Learned estimates of DFT results for possibly hypothetical materials (not calculations):

| Compound | Space group | Case | Method | Remark | Result |
|---|---|---|---|---|---|
| Ti2AlC(0001)/PdTe2(0001) | - | - | ML-r²SCAN+rVV10 | this method failed a lab check | separation work 3.10 J/m² |
| amorphous Ge28S43Se29 | - | - | ML-r²SCAN+D3 | a learned potential made the glass | predicted electronic gap not counting tail states 2.11 eV |
| tetragonal Ti5Al4Zn | No. 123 | - | ML-r2SCAN | - | G 75 GPa |
| HfN(100) on La2Hf2O7(110) | - | - | ML-r²SCAN+rVV10 with HSE06 band edges | this method failed a lab check | E_c − E_F at the interface 1.19 eV |
| hexagonal Hf2Zr2Al3 | No. 191 | - | ML-r2SCAN | - | G 92 GPa |
| monoclinic MgZrMn3Cu | No. 6 | - | ML-r2SCAN | - | plasma frequency 1.92 eV |
| CoSi2(111)/1L BiOBr junction | - | - | ML-r²SCAN+rVV10 | - | unrelaxed W_sep 0.28 J/m² |
| orthorhombic ordered MgTe0.75Se0.25 | No. 25 | - | ML-r²SCAN+rVV10 | - | effective hole mass 0.83 m0 |
| monoclinic YCuTeS | No. 14 | F_S defect | ML-r²SCAN with HSE06 band edges | further charges may be stable | (-/0) acceptor level above the valence band 1.22 eV |
| orthorhombic K2ZnZrSe4 | No. 70 | - | ML-r²SCAN+rVV10 | - | bulk modulus B_0 20.3 GPa |
| orthorhombic Ba4GaIr2O10 | No. 36 | - | ML-r²SCANh | - | predicted electronic band gap 0.92 eV |
| orthorhombic strontium bismuth tantalate (SrBi2Ta2O9) | No. 36 | Rh_Sr defect | ML-HSE06 | further charges may be stable | (0/+) donor level above the valence band 1.98 eV |
| amorphous Nd0.7Ba0.3O1.35 on a GaN substrate | - | - | ML-r²SCAN with hybrid band edges | a learned potential made the glass; this method failed a lab check; 4f levels left out | electron barrier height 1.25 eV |
| monoclinic BiScSe3 | No. 10 | Se vacancy diffusion, ion charge: -2, path: the easiest | ML-HSE06 on a learned potential's paths | - | activation barrier for hopping 1.21 eV |
| hexagonal Au3In | No. 194 | (10-11) face | ML-r²SCAN+rVV10 | - | workfunction 4.78 eV |
| rhombohedral MoGeBr | No. 160 | - | ML-r²SCAN+rVV10 | - | ΔH_f -0.32 eV per atom |
| tetragonal Co2Y3Pt6 | No. 139 | - | ML-PBEsol | - | predicted electronic band gap 0.00 eV |
| monoclinic SrGa2P2 | No. 14 | - | ML-r2SCAN | - | predicted electronic band gap 1.58 eV |
| amorphous HfO2/crystalline RuZn interface, with 4.5 O/nm² at the interface | - | - | ML-r2SCAN | a learned potential made the glass | rigid work of separation 2.32 J/m² |
| rhombohedral magnesium carbonate (MgCO3) | No. 148 | O_i defect | ML-r²SCAN with HSE06 band edges | further charges may be stable | (0/+) donor level above the valence band 1.00 eV |
| rhombohedral Zr26SnO54 | No. 166 | (10-11) face, from the bulk band edges | ML-r2SCAN | - | ionization energy 7.14 eV |
| Ti with Cu in solid solution (700 K) | - | - | ML-r2SCAN | - | free energy of solute segregation to grain boundaries -0.41 eV |
| La0.5Y0.5Al0.5Sc0.5O3/SrxPb1−xHfO3 (x = 0.5) heterostructure, (001) orientation, at the in-plane lattice constant of AgTa0.25Nb0.75O3 | - | - | an ML model of a dielectric-dependent hybrid with spin–orbit coupling | this method failed a lab check | VBO (La0.5Y0.5Al0.5Sc0.5O3 relative to Sr0.5Pb0.5HfO3) -0.87 eV |
| Re(0001) on ZnF2(100) (rutile structure) | - | - | ML-r²SCAN+rVV10 | this method failed a lab check | ideal work of separation (W_sep) 0.98 J/m² |
| triclinic C5H13I3O4S | No. 2 | - | ML-r²SCAN+rVV10 | - | conduction-band effective mass 2.47 m0 |
| amorphous Y0.59Hf0.41OxNy (N/(N+O) = 0.33) | - | - | ML-r2SCAN | a learned potential made the glass | zero-frequency dielectric constant 21.1 |
| amorphous Zr23Se63Te14 | - | - | ML-r2SCAN | a learned potential made the glass | zero-frequency dielectric constant 19.6 |
| W6Fe7 μ phase | - | (10-14) face | ML-r2SCAN | - | surface energy 3.15 J/m² |
| amorphous S62Sb12Se26 | - | - | ML-r²SCAN+rVV10 | a learned potential made the glass | formation energy 0.05 eV per atom |
| rhombohedral SrBi4Te7 | No. 160 | - | ML-r²SCAN+rVV10 | - | ΔH_f -0.53 eV per atom |
| orthorhombic ScZn2Si4Ni2Au | No. 65 | (110) face | ML-RPBE | - | RPBE adsorption energy of Cl -1.30 eV |
| Ti5Si3(10−10)/CuZn(110) interface | - | - | ML-r²SCAN+rVV10 | this method failed a lab check | ideal work of separation (W_sep) 3.14 J/m² |